Values estimated by a neural network for real and hypothetical materials:

## monolayer MoSSe (S side down) on Al(100)
ML-r²SCAN+rVV10 with HSE06 band edges results
remark: this method failed a lab check
electron barrier: 0.39 eV

## ZrTe2/1L α-In2Se3 (tetrahedral In down) junction
ML-r²SCAN+rVV10 with HSE06 band edges results
remark: this method failed a lab check
electron barrier: 1.02 eV

## monolayer SnSe on PtTe
ML-r²SCAN+rVV10 with HSE06 band edges results
remark: this method failed a lab check
electron barrier: 1.23 eV

## monolayer phosphorene on 1T-TaS2
ML-r²SCAN+rVV10 with HSE06 band edges results
remark: this method failed a lab check
electron barrier: 1.18 eV

## In(101)/1L ZrS3 junction
ML-r²SCAN+rVV10 with HSE06 band edges results
remark: this method failed a lab check
electron barrier: 0.04 eV

## monolayer MoTe2 on Pb(100)
ML-r²SCAN+rVV10 with HSE06 band edges results
remark: this method failed a lab check
electron barrier: 0.47 eV

## Cu(100)/1L ZrSe2 junction
ML-r²SCAN+rVV10 with HSE06 band edges results
remark: this method failed a lab check
electron barrier: 0.25 eV

## monolayer MoS2 on Cu(100)
ML-r²SCAN+rVV10 with HSE06 band edges results
remark: this method failed a lab check
electron barrier: 0.57 eV

## RhTe2/1L PbI2 junction
ML-r²SCAN+rVV10 with HSE06 band edges results
remark: this method failed a lab check
electron barrier: 0.78 eV

## monolayer phosphorene on Cu(100)
ML-r²SCAN+rVV10 with HSE06 band edges results
remark: this method failed a lab check
electron barrier: 0.42 eV

## In(001)/1L GeSe junction
ML-r²SCAN+rVV10 with HSE06 band edges results
remark: this method failed a lab check
electron barrier: 0.75 eV

## monolayer SnO on Td-MoTe2
ML-r²SCAN+rVV10 with HSE06 band edges results
remark: this method failed a lab check
electron barrier: 2.51 eV

## TaN(100)/1L α-In2Se3 (tetrahedral In down) junction
ML-r²SCAN+rVV10 with HSE06 band edges results
remark: this method failed a lab check
electron barrier: 0.15 eV

## Co(0001)/1L MoS2 junction
ML-r²SCAN+rVV10 with HSE06 band edges results
remark: this method failed a lab check
electron barrier: 0.68 eV

## Rh(111)/1L SnO junction
ML-r²SCAN+rVV10 with HSE06 band edges results
remark: this method failed a lab check
electron barrier: 1.81 eV

## monolayer WSi2N4 on Sn(101)
ML-r²SCAN+rVV10 with HSE06 band edges results
remark: this method failed a lab check
electron barrier: 1.09 eV

## CoSi2(111)/1L BiOI junction
ML-r²SCAN+rVV10 with HSE06 band edges results
remark: this method failed a lab check
electron barrier: 0.06 eV

## Ru(11-20)/1L GeS junction
ML-r²SCAN+rVV10 with HSE06 band edges results
remark: this method failed a lab check
electron barrier: 0.91 eV

## TaC(100)/1L WSi2N4 junction
ML-r²SCAN+rVV10 with HSE06 band edges results
remark: this method failed a lab check
electron barrier: 0.39 eV

## PtTe/1L ZrSe2 junction
ML-r²SCAN+rVV10 with HSE06 band edges results
remark: this method failed a lab check
electron barrier: 0.24 eV

## monolayer WSSe (S side down) on HfTe2
ML-r²SCAN+rVV10 with HSE06 band edges results
remark: this method failed a lab check
electron barrier: 0.84 eV

## TiN(100)/1L α-In2Se3 (tetrahedral In down) junction
ML-r²SCAN+rVV10 with HSE06 band edges results
remark: this method failed a lab check
electron barrier: -0.11 eV

## TaSe2/1L ZrSe2 junction
ML-r²SCAN+rVV10 with HSE06 band edges results
remark: this method failed a lab check
electron barrier: 0.64 eV

## Ca2N/1L SnO junction
ML-r²SCAN+rVV10 with HSE06 band edges results
remark: this method failed a lab check
electron barrier: 1.60 eV

## Pd(111)/1L SnS junction
ML-r²SCAN+rVV10 with HSE06 band edges results
remark: this method failed a lab check
electron barrier: 0.94 eV

## Au(111)/1L MoTe2 junction
ML-r²SCAN+rVV10 with HSE06 band edges results
remark: this method failed a lab check
electron barrier: 0.62 eV

## monolayer ZrS2 on Re(10-10)
ML-r²SCAN+rVV10 with HSE06 band edges results
remark: this method failed a lab check
electron barrier: 0.69 eV

## monolayer SnSe on Au(100)
ML-r²SCAN+rVV10 with HSE06 band edges results
remark: this method failed a lab check
electron barrier: 0.85 eV

## HfN(100)/1L α-In2Se3 (octahedral In down) junction
ML-r²SCAN+rVV10 with HSE06 band edges results
remark: this method failed a lab check
electron barrier: -0.43 eV

## monolayer PtS2 on Ti2CCl2
ML-r²SCAN+rVV10 with HSE06 band edges results
remark: this method failed a lab check
electron barrier: 0.49 eV

## Sn(101)/1L PtSe2 junction
ML-r²SCAN+rVV10 with HSE06 band edges results
remark: this method failed a lab check
electron barrier: 0.73 eV

## 1T-TaS2/1L ZrNCl junction
ML-r²SCAN+rVV10 with HSE06 band edges results
remark: this method failed a lab check
electron barrier: 0.66 eV